Li4CuNi3Pd12Se4 (P4/mmm)
functional: ML-r2SCAN meta-GGA
shear modulus: 39.1 GPa